Estimates, from a fitted model

ML-estimated static relative permittivity:
Pbcn NaDy(MoO4)2, 10.7
Mo1.751Sn0.309S3, 15.2
K3TmCo2F10, 7.2
NaTi2SbO6, 67
Ba2TbTa0.4Nb0.6Ce0.018O6.036, 38.6
K2SP2O9, 5.7
P-1 Na2Ca3Ti6O16, 67
CaTb2Sc2O7, 24.1
Ti3SnO8, 47.2
HoTa2AlSnO10, 18.7
Sr4B6O13, 7.0
CsLiO, 12.0
Nd2MnCoO6, 17.8
Bi0.78Y0.22VO4, 32.3
Fe2S3, 16.9
Sc0.2Ga1.8B8O15, 6.7